Machine-learning estimates, not calculations

With ML-r²SCAN+rVV10, we obtain for In(001) on top of CsPbF3(100) (remark: this method failed a lab check: work of separation) an ideal work of separation of 0.37 J/m2.
Calculations on NiGe(001) on top of Fe3Al2Si4(010) with ML-r²SCAN+rVV10 yield an ideal work of separation of 2.93 J/m2.
Calculations on LuMg(100) on top of HfSiS(001) with ML-r²SCAN+rVV10 yield an ideal work of separation of 1.76 J/m2.
Calculations on Ag(111) on top of NiSi(001) with ML-r²SCAN+rVV10 yield an ideal work of separation of 2.26 J/m2.
With ML-r²SCAN+rVV10, we obtain for CuTe(001) on top of Ca4Bi2O(001) (remark: this method failed a lab check: work of separation) an ideal work of separation of 0.57 J/m2.
With ML-r²SCAN+rVV10, we obtain for rhombohedral Al2O3(0001) on top of CaHI(001) an ideal work of separation of 0.32 J/m2.
With ML-r²SCAN+rVV10, we obtain for CuPd(110) on top of anatase-type TiO2(001) (remark: this method failed a lab check: a work of adhesion's change between two substrates) an ideal work of separation of 1.18 J/m2.
Calculations on Fm-3m ThGe(100) on Pmmn Cu3Al(001) with ML-r²SCAN+rVV10 yield an ideal work of separation of 2.23 J/m2.
Calculations on Nb3Si2(100) on top of HgCdTe2(100) [zincblende (110)] with ML-r²SCAN+rVV10 (remark: this method failed a lab check: work of separation) yield an ideal work of separation of 2.02 J/m2.
Calculations on P63/mmc AgCoO2(0001) on R-3c InF3(0001) with ML-r²SCAN+rVV10 yield an ideal work of separation of 0.98 J/m2.
With ML-r²SCAN+rVV10, we obtain for Fe(100) on top of Nb2C(100) an ideal work of separation of 3.74 J/m2.
With ML-r²SCAN+rVV10, we obtain for NdTe(100) on top of CaPtO3(011) (remark: this method failed a lab check: work of separation) an ideal work of separation of 2.62 J/m2.
With ML-r²SCAN+rVV10, we obtain for P4/mbm RbAlF4(100) on P63mc ZnO(10-10) an ideal work of separation of 0.83 J/m2.
Calculations on Pd2B(101) on top of Rb3AuO(110) with ML-r²SCAN+rVV10 (remark: this method failed a lab check: work of separation) yield an ideal work of separation of 0.89 J/m2.
Calculations on ScNi2(110) on top of TaP(001) with ML-r²SCAN+rVV10 yield an ideal work of separation of 5.06 J/m2.
Calculations on MoB(001) on top of TaB2(0001) with ML-r²SCAN+rVV10 yield an ideal work of separation of 5.61 J/m2.
Calculations on Mo(100) on top of ZrNi3(0001) with ML-r²SCAN+rVV10 yield an ideal work of separation of 4.16 J/m2.
With ML-r²SCAN+rVV10, we obtain for KSmS2(0001) on top of KTbS2(0001) an ideal work of separation of 1.23 J/m2.
With ML-r²SCAN+rVV10, we obtain for Pm-3m YPt3(111) on P63/mmc MgMoN2(0001) (remark: this method failed a lab check: work of separation) an ideal work of separation of 3.45 J/m2.
Calculations on Fdd2 Sr3P4(100) on F-43m CdS(110) with ML-r²SCAN+rVV10 yield an ideal work of separation of 0.8 J/m2.
With ML-r²SCAN+rVV10, we obtain for I4/mmm VNi3(001) on Pmmn Cu3Al(001) an ideal work of separation of 3.82 J/m2.
With ML-r²SCAN+rVV10, we obtain for Nb3S4(10-10) on top of Ti2Se(110) an ideal work of separation of 2.77 J/m2.
Calculations on NbTe4(110) on top of ScRh3(110) with ML-r²SCAN+rVV10 yield an ideal work of separation of 2.17 J/m2.
With ML-r²SCAN+rVV10, we obtain for ThOSe(001) on top of BaZrO3(110) an ideal work of separation of 1.11 J/m2.
Calculations on F-43m SiC(100) on I-42d CuPN2(101) with ML-r²SCAN+rVV10 yield an ideal work of separation of 3.46 J/m2.
With ML-r²SCAN+rVV10, we obtain for P6/mmm NbAu2(10-10) on Pm-3n W(111) an ideal work of separation of 5.98 J/m2.
Calculations on Ir(001) on top of CaMoO4(112) with ML-r²SCAN+rVV10 (remark: this method failed a lab check: a work of adhesion's change between two substrates) yield an ideal work of separation of 1.09 J/m2.
With ML-r²SCAN+rVV10, we obtain for Sn(100) on top of CaF2(111) (remark: this method failed a lab check: work of separation) an ideal work of separation of 0.3 J/m2.
With ML-r²SCAN+rVV10, we obtain for LaGa2(0001) on top of CuAu(101) an ideal work of separation of 2.57 J/m2.
With ML-r²SCAN+rVV10, we obtain for Ni(100) on top of FeNi3(100) an ideal work of separation of 5.9 J/m2.
Calculations on Cr5B3(112) on top of YCuS2(100) with ML-r²SCAN+rVV10 (remark: this method failed a lab check: work of separation) yield an ideal work of separation of 2.5 J/m2.
With ML-r²SCAN+rVV10, we obtain for Os(0001) on HfSiO4(101) (zircon structure) (remark: this method failed a lab check: a work of adhesion's change between two substrates) an ideal work of separation of 1.21 J/m2.